| compound | symmetry | case | theory | remark | result |
|---|---|---|---|---|---|
| VCu2PdRhAu | P3m1 | - | ML-r²SCAN | - | resistivity ρ at 300 K 23.8 uOhm cm |
| In(101)/spinel-structured MgGa2O4(001) | - | - | ML-r2SCAN+rVV10 | this method failed a lab check | work of separation 0.51 J/m² |
| HfGeBr6 | P6_3/mmc, No. 194 | - | ML-r²SCAN | - | enthalpy of formation -1.17 eV per atom |
| Sc2TaO | Pmmn | (100) surface | ML-r²SCAN | - | surface energy σ 1.50 J/m² |
| ordered Zr1.2Ti1.8O2 | R-3c, No. 167 | - | ML-r²SCAN | - | enthalpy of formation -2.29 eV per atom |
| Ti4CuGa5 | P4/m, No. 83 | - | ML-r²SCAN | - | estimated E_gap 0.00 eV |
| Cd4BeSe5 | I-4 | - | ML-r2SCAN+rVV10 | without LO-TO splitting | ω_max(Γ) 448 cm⁻¹ |
| TaN(110) contact to monolayer ZrSe2 | - | - | ML-r2SCAN+rVV10 with HSE06 band edges | this method failed a lab check | Schottky barrier Φn 0.25 eV |